Machine-learning estimates, not calculations

surrogate r2SCAN+rVV10 run on I4/mmm MoSi2(001) on Cmcm CaTi2O4(001) finished: work of separation = 2.01 J m⁻²
surrogate r2SCAN+rVV10 run on β′-TaRu(101)/NaCl-type ThGe(100) interface finished: work of separation = 3.13 J m⁻²
surrogate r2SCAN+rVV10 run on tetragonal MoSi₂(001)/trigonal Ni₂In₃(0001) interface finished: work of separation = 1.91 J m⁻²
surrogate r2SCAN+rVV10 run on polar orthorhombic hafnia-type HfO₂(110)/Na(110) interface (remark: this method failed a lab check: a work of adhesion's change between two substrates) finished: work of separation = 0.86 J m⁻²